Neural-network predictions (not calculations):

Calculations on Au$_{2}$LaP$_{2}$Sr [Imm2] with ML-r²SCAN yield a real dielectric function ε$_{1}$(633 nm) of 11.1.
With ML-r²SCAN, we obtain for Rh4Ag3 [I4/mmm] a real dielectric function ε$_{1}$(633 nm) of -21.4.
With ML-r²SCAN, we obtain for Al$_{4}$CaIr [Cmcm] a real dielectric function ε$_{1}$(633 nm) of -7.7.
Calculations on Ge$_{3}$Y [P6$_{3}$/mmc] with ML-r²SCAN yield a real dielectric function ε$_{1}$(633 nm) of -11.7.
Calculations on Ge$_{4}$La$_{2}$NiPt [Amm2] with ML-r²SCAN yield a real dielectric function ε$_{1}$(633 nm) of 1.0.
With ML-r²SCAN, we obtain for MgAlMnRh [F-43m] a real dielectric function ε$_{1}$(633 nm) of 0.1.
Calculations on Ag$_{2}$Pt$_{3}$ [Imma] with ML-r²SCAN yield a real dielectric function ε$_{1}$(633 nm) of -12.9.
Calculations on Cd$_{3}$In$_{9}$Pd$_{3}$Sr$_{16}$Tl [R3] with ML-r²SCAN yield a real dielectric function ε$_{1}$(633 nm) of -5.3.
With ML-r²SCAN, we obtain for Hf$_{10}$La$_{6}$Y$_{2}$Zn$_{5}$ [I4/mcm] a real dielectric function ε$_{1}$(633 nm) of -6.8.
With ML-r²SCAN, we obtain for C$_{12}$La$_{3}$SiTh [P2] a real dielectric function ε$_{1}$(633 nm) of -2.9.
With ML-r²SCAN, we obtain for Ag$_{2}$AlNi$_{5}$ [I4/mmm] a real dielectric function ε$_{1}$(633 nm) of -12.1.
Calculations on Au$_{5}$Cu$_{4}$O$_{4}$Zn$_{5}$ [Pm] with ML-r²SCAN yield a real dielectric function ε$_{1}$(633 nm) of -0.7.
Calculations on Al$_{9}$Co$_{2}$La [Cmc2$_{1}$] with ML-r²SCAN yield a real dielectric function ε$_{1}$(633 nm) of 2.0.
With ML-r²SCAN, we obtain for In$_{4}$Sr$_{2}$Zn$_{5}$ [Fmmm] a real dielectric function ε$_{1}$(633 nm) of -12.7.
Calculations on BaCu$_{3}$Ga$_{2}$ [Cmcm] with ML-r²SCAN yield a real dielectric function ε$_{1}$(633 nm) of -4.9.
Calculations on B$_{3}$Bi$_{6}$Mg$_{6}$Pt$_{42}$Zn$_{2}$ [C2/m] with ML-r²SCAN yield a real dielectric function ε$_{1}$(633 nm) of -5.3.
With ML-r²SCAN, we obtain for Fe$_{2}$IrNb [F$\bar{4}$3m] a real dielectric function ε$_{1}$(633 nm) of 2.3.
Calculations on CaIrSr [Pnma] with ML-r²SCAN yield a real dielectric function ε$_{1}$(633 nm) of 2.9.
With ML-r²SCAN, we obtain for Al$_{5}$Au$_{2}$La$_{3}$ [I4/mmm] a real dielectric function ε$_{1}$(633 nm) of -1.6.
With ML-r²SCAN, we obtain for Rh$_{5}$RuSi$_{2}$Y$_{2}$ [P4/mbm] a real dielectric function ε$_{1}$(633 nm) of -0.7.
Calculations on Ge$_{2}$Ta$_{5}$ [C2/c] with ML-r²SCAN yield a real dielectric function ε$_{1}$(633 nm) of 3.8.
With ML-r²SCAN, we obtain for Al$_{2}$AuNi [P4/mmm] a real dielectric function ε$_{1}$(633 nm) of -4.9.
Calculations on LaCdTl [P63/mmc] with ML-r²SCAN yield a real dielectric function ε$_{1}$(633 nm) of -2.1.
Calculations on Ge$_{3}$Rh$_{2}$Sr [Cmcm] with ML-r²SCAN yield a real dielectric function ε$_{1}$(633 nm) of 0.4.
Calculations on La2Si3Ge [Pmm2] with ML-r²SCAN yield a real dielectric function ε$_{1}$(633 nm) of -8.1.
With ML-r²SCAN, we obtain for Mo$_{3}$Nb$_{2}$V$_{2}$ [C2/m] a real dielectric function ε$_{1}$(633 nm) of -4.6.
With ML-r²SCAN, we obtain for BaCaGa$_{2}$Rh$_{2}$ [P$\bar{3}$m1] a real dielectric function ε$_{1}$(633 nm) of -4.3.
Calculations on Au$_{3}$Sc$_{5}$ [P6$_{3}$/mcm] with ML-r²SCAN yield a real dielectric function ε$_{1}$(633 nm) of -5.4.
Calculations on BaBi8Pd12Au [P21] with ML-r²SCAN yield a real dielectric function ε$_{1}$(633 nm) of -7.0.
With ML-r²SCAN, we obtain for CoIn$_{2}$La$_{2}$Pt$_{3}$ [P3m1] a real dielectric function ε$_{1}$(633 nm) of -3.1.
With ML-r²SCAN, we obtain for La6AlCu2 [Immm] a real dielectric function ε$_{1}$(633 nm) of -10.7.
Calculations on Ag$_{2}$Al$_{3}$Zn$_{8}$ [P2/m] with ML-r²SCAN yield a real dielectric function ε$_{1}$(633 nm) of -27.4.